Estimates, from a fitted model

Columns: ML-estimated mean atomic volume [Å³]; ML-estimated enthalpy of formation [eV per atom]
LiNd0.8Y0.2P4O12, 12.62 -2.79
copper selenide (CuSe3), 22.4 -0.08
YbZnO3, 11.70 -2.69
sodium cobalt oxide (Na2CoO3), 13.14 -1.44
Yb3O2F4, 12.87 -4.08
manganese cadmium antimonide (Mn0.1Cd0.9Sb), 28.8 -0.11
HoCuP4Ni, 16.13 -0.69
C12H20Cl8As2Ni3O2, 13.42 -0.31
Ga0.5Cr0.5Te6P5Sb5F5, 26.2 -0.73
Mn6BaSiN12, 12.75 -0.34
rubidium aluminum selenide (Rb2Al2Se5), 30.4 -1.24
As2Cd2Zn, 22.8 -0.18
H6Zr6SBrNO3, 12.23 -1.71
MnNdPSe, 22.7 -1.43
SiF5, 14.37 -3.01
sodium rubidium tantalum fluoride (Na2.4Rb0.6TaF8), 14.11 -3.31
Mo4Tb2Ga3C3, 15.12 -0.41
Co6KI3O8, 16.63 -1.12
NiH10C18Se4F6, 12.77 -0.25
DyH4P4NF8O8, 12.94 -2.40
erbium bismuth phosphide (ErBi0.98P0.02), 29.8 -0.96
iron cobalt sulfide (FeCo2S4), 15.22 -0.54
BO3Tl, 11.39 -1.74
Nb3Sr2SbO10, 13.82 -2.88